| compound | symmetry | case | theory | remark | result |
|---|---|---|---|---|---|
| VTa$_{3}$ | Immm, No. 71 | - | ML-r²SCAN | - | bulk modulus 185 GPa |
| amorphous As42Ge20S38 | - | - | ML-r2SCAN+D3 | a learned potential made the glass | estimated gap without tail states 1.64 eV |
| Rb$_{6}$AtBr$_{5}$ | C2/m, No. 12 | - | ML-r2SCAN+rVV10 | - | formation energy -1.91 eV/atom |
| AgTlP$_{2}$ | F222, No. 22 | - | ML-r²SCAN | - | mean linear thermal expansion at 300 K 16.3 ppm/K |
| Y$_{3}$BiO$_{6}$ | P2, No. 3 | - | ML-HSE06 | - | estimated band gap 3.59 eV |
| CuSn$_{3}$Hg$_{3}$OsF$_{24}$ | P$\bar{1}$, No. 2 | 300 K | ML-r2SCAN+U | - | isotopically pure lattice thermal conductivity 0.94 W/(m K) |
| Ga$_{4}$GeSb$_{2}$Te | I$\bar{4}$2m, No. 121 | oxygen substituting for tellurium, in the growth limit that most favours this defect | ML-r2SCAN+rVV10 with HSE06 band edges | further charges may be stable | formation energy with Fermi level in mid gap 2.25 eV |
| CaYTi$_{8}$Ru$_{10}$(110) | P4/mmm, No. 123 | - | ML-r²SCAN | - | surface energy 2.28 J/m2 |